Machine-learning estimates for real and hypothetical materials (not calculations)

ML-r²SCAN with hybrid band edges, after melting in r²SCAN gives the GaAs–Hf2Nb2O9 interface (remark: this method failed a lab check) an electron barrier of 1.0 eV.
ML-r²SCAN with hybrid band edges gives the Si3Ge–Nd0.8Ta0.2O1.7 interface (remark: a learned potential made the glass; this method failed a lab check; 4f levels left out) an electron barrier of 2.0 eV.
ML-r²SCAN with hybrid band edges gives the Ge7Sn–BO1.71Mg0.19 interface (remark: a learned potential made the glass; this method failed a lab check) an electron barrier of 4.7 eV.
ML-r²SCAN with hybrid band edges predicts that the Si–Ge0.9Dy0.1O1.95 interface (remark: a learned potential made the glass; this method failed a lab check; 4f levels left out) has an electron barrier of 0.6 eV.
ML-r²SCAN with hybrid band edges gives the ML MoS2–Al0.8Y0.2O1.5 interface (remark: a learned potential made the glass; this method failed a lab check) an electron barrier of 2.6 eV.
ML-r²SCAN with hybrid band edges gives the InAs–HfO1.71N0.19 interface (remark: a learned potential made the glass; this method failed a lab check) an electron barrier of 3.1 eV.
ML-r²SCAN with hybrid band edges gives the GaN–Lu0.5B0.5O0.6N0.6 interface (remark: a learned potential made the glass; this method failed a lab check) an electron barrier of 1.9 eV.
ML-r²SCAN with hybrid band edges predicts that amorphous Al0.7Mg0.3O1.35 on monolayer MoSe2 (remark: a learned potential made the glass; this method failed a lab check) has an electron barrier of 2.2 eV.
ML-r²SCAN with hybrid band edges gives the InGaAs2–Ti0.7Ta0.3O1.56N0.39 interface (remark: a learned potential made the glass; this method failed a lab check) an electron barrier of 1.3 eV.
ML-r²SCAN with hybrid band edges predicts that the ML WS2–Al0.6Si0.4O0.38N0.88 interface (remark: a learned potential made the glass; this method failed a lab check) has an electron barrier of 1.5 eV.
ML-r²SCAN with hybrid band edges gives the ML MoS2–Zr0.9La0.1O1.95 interface (remark: a learned potential made the glass; this method failed a lab check) an electron barrier of 2.2 eV.
ML-r²SCAN with hybrid band edges predicts that the AlGaAs2–GeO2 interface (remark: a learned potential made the glass; this method failed a lab check) has an electron barrier of 0.2 eV.
ML-r²SCAN with hybrid band edges gives the GaN–Si0.8Fe0.2O1.9 interface (remark: a learned potential made the glass; this method failed a lab check) an electron barrier of 2.8 eV.
ML-r²SCAN with hybrid band edges predicts that the Si–Mg2Nd2O5 interface (remark: a learned potential made the glass; this method failed a lab check; 4f levels left out) has an electron barrier of 1.7 eV.
ML-r²SCAN with hybrid band edges predicts that the 4H-SiC–Lu0.7Ge0.3O1.65 interface (remark: a learned potential made the glass; this method failed a lab check) has an electron barrier of 0.2 eV.
ML-r²SCAN with hybrid band edges gives the 4H-SiC–P0.8Ta0.2O2.5 interface (remark: a learned potential made the glass; this method failed a lab check) an electron barrier of 3.3 eV.